| Compound | Symmetry | Case | Theory | Remark | Result |
|---|---|---|---|---|---|
| Pt6TaSb2 | P-62m, no. 189 | Ta–Sb antisite pair, charge: 0 | ML-DFT (r2SCAN) | - | formation energy of a close antisite pair 0.65 eV |
| Nd0.6Al0.4O0.91N0.39 on top of InP | - | - | ML-r²SCAN with hybrid band edges | a learned potential made the glass; this method failed a lab check; 4f levels left out | electron injection barrier 1.98 eV |
| Bi(0001) on La2SiO5(−101) (X1 oxyorthosilicate structure) | - | - | ML-r²SCAN+rVV10 with HSE06 band edges | - | E_c − E_F at the interface 3.26 eV |
| MgGa2GeN4 | Pmn21, no. 31 | temperature: 300 | ML-r²SCAN+rVV10 | - | isotopically pure average lattice thermal conductivity at room temperature (r2SCAN, BTE) 100 W/(m K) |
| Na6Sn3Hg3Pd2S16 | P21/m, no. 11 | neutral vacant S site (VS), under sulfur-rich conditions | ML-HSE06+D3 | - | ΔE_f 0.68 eV |
| RbAgSO4 | P31c, no. 159 | - | ML-DFT (r2SCAN) | - | electronic contribution to the dielectric constant from r2SCAN 2.54 |
| Y2TaRe3 | I4mm, no. 107 | (103) facet | ML-DFT (r2SCAN) | - | WF 3.43 eV |
| Ag3NiNbO5 | C2/m, no. 12 | - | ML-r²SCAN+U and HSE06 | - | static dielectric constant κ 15.2 |
| orthorhombic Ag2BaSnS4(001) with a bcc W(100) overlayer | - | - | ML-r²SCAN+rVV10 with HSE06 band edges | this method failed a lab check | E_c − E_F at the interface 0.90 eV |
| Sc2Cu5Zn12 | P3m1, no. 156 | - | ML-DFT (r2SCAN) | - | bare plasma frequency ω_pl 3.88 eV |
| Ca4Sn2Ga | R-3m, no. 166 | - | ML-DFT (r2SCAN) | - | bare plasma frequency ω_pl 2.53 eV |
| Bi2MgF8 | C2/m, no. 12 | - | ML-DFT (r2SCAN) | - | static dielectric constant κ 17.5 |
| AlPMoO6 | Imm2 | (010) surface | ML-r²SCAN+rVV10 | - | valence band maximum below the vacuum level 6.42 eV |
| Ca6Sc8Zn3H6N12 | C2, no. 5 | - | ML-DFT (r2SCAN) | - | estimated VBM–CBM gap 1.56 eV |
| MgNiO2 | Pnnm, no. 58 | - | ML-r²SCAN+U+rVV10 | - | modulus of rigidity 121 GPa |
| SrCaTiO4 | P21/m, no. 11 | - | ML-DFT (r2SCAN) | - | compression modulus 68 GPa |
| Al2Te3 | Cc, no. 9 | - | ML-DFT (r2SCAN) | - | isotopically pure average lattice thermal conductivity at room temperature (r2SCAN, BTE) 3.8 W/(m K) |
| GeSi2As | P-3m1, no. 164 | Se dopant on an As site (SeAs) | ML-r²SCAN with HSE06 band edges | further charges may be stable | (0/−) acceptor level above the valence band 0.88 eV |
| Cu4WO5 | P42/mcm, no. 132 | - | ML-DFT (r2SCAN) | - | estimated VBM–CBM gap 0.21 eV |
| Ca2Ga3Fe8Pd | I4mm, no. 107 | - | ML-DFT (r2SCAN) | - | estimated VBM–CBM gap 0.00 eV |
| Sr0.5Pb0.5HfO3/PbZrO3 on PbSnO3(001) | - | - | an ML model of a dielectric-dependent hybrid + spin-orbit coupling | this method failed a lab check | electron barrier from Sr0.5Pb0.5HfO3 into PbZrO3 -0.74 eV |
| β-In0.5Al1.5O3/β-Ga2O3 heterojunction on a (010) β-AlGaO3 substrate | - | - | an ML model of a dielectric-dependent hybrid + spin-orbit coupling | this method failed a lab check | electron barrier from β-Al1.5In0.5O3 into β-Ga2O3 -0.78 eV |
| cubic InP(100)/cubic RuSi(100) | - | - | ML-r²SCAN+rVV10 | this method failed a lab check | W_sep 2.51 J m-2 |
| K4Nb4B7AsO24 | P1, no. 1 | As–K antisite pair, charge: 0 | ML-DFT (r2SCAN) | - | formation energy of a close antisite pair 2.74 eV |
| Ca2Cr2F10·H2O | Cmce, no. 64 | (010) facet | ML-r²SCAN+U | - | surface energy per unit area 0.64 J m-2 |
| La0.5Bi0.5ScO3/Ba0.5Pb0.5TiO3 on SrSn0.5Ti0.5O3(001) | - | - | an ML model of a dielectric-dependent hybrid + spin-orbit coupling | this method failed a lab check | hole barrier from La0.5Bi0.5ScO3 into Ba0.5Pb0.5TiO3 0.08 eV |
| Sc6H14PbC14Br2O2 | P-1, no. 2 | - | ML-r²SCAN+rVV10 and HSE06 | - | static dielectric constant κ 9.5 |
| (ZnO)0.63(Al2O3)0.288(In2O3)0.082 glass | - | - | ML-DFT (r2SCAN) | a learned potential made the glass | static relative permittivity ε_r 11.0 |
| Ca8AlAs5O6 | I4/mmm, no. 139 | - | ML-DFT (r2SCAN) | - | formation energy per atom -2.32 eV atom⁻¹ |
| amorphous Cu49Si37La14 oxide | - | - | ML-r²SCAN+rVV10 | a learned potential made the glass | Young modulus 73 GPa |
| KSb2Se4 | P-1, no. 2 | interstitial Sb (Sb_i), at the allowed chemical potentials that minimize its formation energy | ML-r²SCAN+rVV10 with HSE06 band edges | further charges may be stable | defect formation energy at mid-gap 1.44 eV |
| ScGe/GaN(0001) Schottky contact | - | - | ML-r²SCAN with HSE06 band edges | this method failed a lab check | E_c − E_F at the interface 0.81 eV |